Surrogate-model predictions

Crystal, Functional, Remark, Work of separation W_sep [J m-2]
P6/mmm AlB2 (0001)/Pm-3m RuAl (100) interface, ML-estimated r2SCAN+rVV10, -, 6.58
Pm-3n Mo3Ga(100) on Fm-3m Al(100), ML-estimated r2SCAN+rVV10, -, 4.07
I41/amd YSi2(101) on C2/m CuAl(10-1), ML-estimated r2SCAN+rVV10, -, 2.01
P6/mmm TiB2 (10-12)/P-3m1 TiS2 (0001) interface, ML-estimated r2SCAN+rVV10, this method failed a lab check: work of separation, 2.04
Im-3m Cr(110) on P4/mbm KAlF4(001), ML-estimated r2SCAN+rVV10, this method failed a lab check: work of separation, 0.11
Pm-3n Mo3Ge (100)/Pm-3n Nb3Ge (100) interface, ML-estimated r2SCAN+rVV10, -, 4.76
Fd-3m Gd2Sn2O7 (110)/F-43m CdSe (110) interface, ML-estimated r2SCAN+rVV10, -, 0.53
P41212 Ti5Si4 (100)/Pm-3m LaPb3 (111) interface, ML-estimated r2SCAN+rVV10, -, 2.04
P4/mmm MnIr(101) on P6/mmm ZrB2(11-20), ML-estimated r2SCAN+rVV10, -, 4.02
Cmmm Ta5B6(010) on Fm-3m Th(100), ML-estimated r2SCAN+rVV10, -, 3.83
Fm-3m Ag (110)/R-3m RbNdS2 (10-14) interface, ML-estimated r2SCAN+rVV10, this method failed a lab check: work of separation, 0.83
Fd-3m LuIr2 (111)/Fm-3m Al (100) interface, ML-estimated r2SCAN+rVV10, -, 4.2
I4/mcm Ta5Ge3(110) on P-3m1 CaZn2As2(0001), ML-estimated r2SCAN+rVV10, this method failed a lab check: work of separation, 2.21
P-6m2 NbN(10-11) on I4/mmm BaO2(001), ML-estimated r2SCAN+rVV10, this method failed a lab check: work of separation, 5.6
R-3m KTbS2 (10-14)/Fm-3m SrF2 (110) interface, ML-estimated r2SCAN+rVV10, -, 0.71
R-3m LiPb(10-11) on Fd-3m C(110), ML-estimated r2SCAN+rVV10, this method failed a lab check: work of separation, 1.73
Mg (0001) in contact with MoSi-terminated Mo3Si (001) (A15 structure), ML-estimated r2SCAN+rVV10, "this method has passed no lab check, and failed one on pairs that react", 2.2
P-6m2 LiPd(10-10) on P-3m1 SrMg2Sb2(0001), ML-estimated r2SCAN+rVV10, this method failed a lab check: work of separation, 1.92
Mg (0001) in contact with RuB2 (210) (ruthenium diboride structure), ML-estimated r2SCAN+rVV10, "this method has passed no lab check, and failed one on pairs that react", 2.52
I4/mcm Fe2B (101)/P63/mmc Sr (10-11) interface, ML-estimated r2SCAN+rVV10, -, 2.03
P4/mmm TiAl (001)/F-43m InSb (100) interface, ML-estimated r2SCAN+rVV10, this method failed a lab check: work of separation, 3.16
P6/mmm LaZn5 (11-21)/Pbcn W2C (111) interface, ML-estimated r2SCAN+rVV10, -, 3.4
P4/mmm MnGa (001)/Pm-3m VIr3 (111) interface, ML-estimated r2SCAN+rVV10, -, 4.85
P21/m Nb2Se3 (10-1)/P3121 GeO2 (01-11) interface, ML-estimated r2SCAN+rVV10, this method failed a lab check: work of separation, 0.83